## AuNp2As4 (space group Fd-3m)
ML-r2SCAN results
optical dielectric constant (imaginary part, 633 nm): 14

## amorphous La2O3-MgO (molar ratio 57.5:42.5)
ML-r²SCAN+rVV10 results
remark: a learned potential made the glass
mean bond length ⟨d⟩: 2.36 Å

## La4Mg3V (space group P4/mmm)
ML-r2SCAN results
width of the hyperbolic frequency range: 0.00 eV

## CeInFeRh2 (space group Fm-3m)
ML-r2SCAN results
interband contribution to ε2 at 0.75 eV: 45